Estimates, from a fitted model

For each compound: ML-estimated formation energy [eV/atom]; ML-estimated volume per atom [Å³]
AuF2 -1.01 14.8
hexagonal NbP2 (No. 180) -0.76 15.5
SrLa2O4 -3.52 16.7
LiSF6 -2.06 12.4
NbNi2S -0.62 13.2
LaYb3P4 -1.50 23
PrN2 -1.03 13.8
Rh2(MoO4)3 -1.61 15.4
CaO2 -2.26 12.2
RuSi2 -0.50 13.8
AgLiO -1.09 13.7
CuSn2 -0.05 21
Al2CuNi -0.45 12.7
TlBrO4 -0.24 16.9
tetragonal Gd2ZnPtO5 (No. 127) -2.62 12.6
TeBr4 -0.39 35
Te2Mo0.9W0.1 -0.29 25
ErPt (Cmcm) -1.21 21
CuAu2Br8 -0.25 30
tetragonal Sr3O4 (No. 135) -2.72 16.4
Cs2PdI4 -1.14 50
Hf2Ni7 -0.49 12.6
PC2 0.37 13.0
BaCuO2 -1.87 16.1
ScBr3 -1.99 30
VAl2 -0.24 14.7
SrSiF6 -3.81 12.1
Li(CuMn)2 -0.03 13.8
GdCoSe0.742O2.226 -2.34 14.4
Nd6Zn23 -0.38 18.9
CBr3 0.00 29